According to ML-r2SCAN meta-GGA, the monoclinic La₃Fe₂PdPt₁₁ (1 1 2̄) surface (P2₁/m) has a surface energy per unit area of 1.54 J/m2.

At the ML-HSE06 hybrid DFT level, monoclinic Ca₃Y₂Sb₄ (Cc) shows an optical permittivity ε_opt of 11.5.

At the ML-r2SCAN meta-GGA level, amorphous Si71Sr18Y11 oxynitride with 23% N (remark: a learned potential made the glass) shows a formation energy E_f of -2.63 eV/atom.

According to ML-r²SCAN with HSE06 band edges, a N_Sb center in cubic YPdSb (F4̄3m) (in the growth that favours it most) (remark: further charges may be stable) has a defect formation enthalpy with the Fermi energy at midgap of 4.18 eV.

According to ML-r²SCAN with HSE06 band edges, a Zn_Se center in trigonal zinc selenide (ZnSe) (P3m1) (remark: further charges may be stable) has a (+/0) level relative to the valence band maximum of 1.50 eV.

At the ML-r²SCAN with HSE06 band edges level, a GdSi contact on AlGaAs₂(110) (remark: this method failed a lab check; 4f levels left out) shows a Schottky barrier Φ_n of 0.75 eV.

At the ML-r2SCAN meta-GGA level, a V₃Si contact on diamond(110) shows an interface energy of 3.17 J/m2.

At the ML-HSE06 hybrid DFT level, the monoclinic C₆H₅O₄N₃ (1 0 0) surface (P2₁/c) (from the bulk band edges) shows an IP of 6.80 eV.